Surrogate-model predictions

When As on Sn's site next to a vacancy of O in litharge-type SnO is calculated with estimated HSE06, the complex binding energy for total charge -1 is 0.46 eV.
When a Se atom occupying a N site paired with a Si atom occupying a B site in cubic BN is calculated with surrogate HSE06, the energy lowering upon pairing, Se_N(+1) + Si_B(-1) → Se_N–Si_B(0) is 2.1 eV.
When N on Si's site next to Pd on Si's site in diamond cubic Si is calculated with ML-HSE06 (remark: shallow levels aren't counted), the ε(0/-1) referenced to the valence band edge is 0.62 eV.
When the 1NN complex of Hf substituting for C with the Sc-on-Si substitution in 4H-SiC is calculated with ML-HSE06, the binding energy of the pair in charge state 0 is 1.12 eV.
When the O interstitial and the Li-on-Mg substitution side by side in rock-salt MgO is calculated with ML-predicted HSE06, the binding energy (positive if they attract) (Li_Mg(-1) + O_i(+1) → Li_Mg–O_i(0)) is 1.17 eV.
When O substituting for C next to a Cr interstitial in C [Fd-3m] is calculated with estimated HSE06 (remark: shallow levels aren't counted), the location of ε(0/-1) above the valence band edge is 3.98 eV.
When the Ge_Hf-Ta_Hf complex in HfZrO4 [Pc] (an ordered alloy) is calculated with ML-predicted HSE06 (remark: shallow levels aren't counted), the +1/-1 thermodynamic level (from VBM) is 4.11 eV.
We ran estimated HSE06 on aluminum on the silicon site next to substitutional rhenium on the silicon sublattice in α-quartz SiO2 [P3221] (remark: shallow levels aren't counted) and found that its 0/-1 level, VBM-referenced is 5.29 eV.